Surrogate-model predictions

monoclinic HfO2, nearest-neighbour configuration of Be at an interstitial site and substitutional La on the Hf site
functional: ML-estimated HSE06
energy released by the reaction La_Hf(-1) + Be_i(+2) → La_Hf–Be_i(+1): 0.7 eV